Crystal; Space group; Case; Functional; Remark; Result
amorphous In2O3-SnO2-ZnO (molar ratio 30.7:36.6:32.7); -; -; ML-r²SCAN+rVV10; a learned potential made the glass; formation energy E_f -1.73 eV per atom
NiZn3; Pm-3m; -; ML-DFT-r2SCAN; -; bulk modulus 136 GPa
amorphous Sb33Ge17Se50; -; -; ML-DFT-r2SCAN; a learned potential made the glass; dielectric constant κ (static) 23.1
Pt3Al7; Im-3m; (110) surface; ML-DFT-r2SCAN; -; workfunction 4.24 eV
Ge0.6875Si0.3125/Ge0.75Si0.25 heterostructure grown on Ge0.9Sn0.1(001); -; -; ML-HSE06 with spin–orbit coupling; this method failed a lab check; CBM of the second layer relative to the first layer 0.06 eV
LaSiAsO6; P312; -; ML-DFT-r2SCAN; -; r2SCAN electronic dielectric constant 3.57
NiPtSi; F-43m; -; ML-DFT-r2SCAN; -; bulk modulus 209 GPa
Ca3Ni2O6; P-1; -; ML-r²SCAN+U; -; bulk modulus 127 GPa
Pnma Ca2SiO4 (100)/Fddd Sc2Te3 (001) interface; -; -; ML-r²SCAN+rVV10; this method failed a lab check; work per unit area to separate the interface into two free surfaces 0.87 J/m²
ScCuAg; C2/m; -; ML-DFT-r2SCAN; -; bulk modulus 103 GPa
Cs2Ga4O7; P-31m; -; ML-DFT-r2SCAN; -; electron band mass 0.30 mₑ
Hf2RuPdBi2; I-42d; lead atom occupying a bismuth lattice site; ML-DFT-HSE06; further charges may be stable; transition level ε(0/1-) measured from the VBM 0.00 eV